a-Si0.8Zr0.2O0.938N0.708
functional: ML-DFT-r2SCAN
remark: a learned potential made the glass
zero-frequency dielectric constant: 9

Rb2ZrCl8 [No. 12]
functional: ML-r2SCAN+rVV10
hole effective mass mh*: 4 m_0

cubic MgPd(100) contact on tetragonal Zr3GeO8(101)
functional: ML-r2SCAN+rVV10 with HSE06 band edges
remark: this method failed a lab check
electron barrier height: 1.4 eV

amorphous 73.4SiO2·19.6La2O3·7Y2O3
functional: ML-DFT-HSE06
remark: a learned potential made the glass
estimated band gap (tail states included): 5.8 eV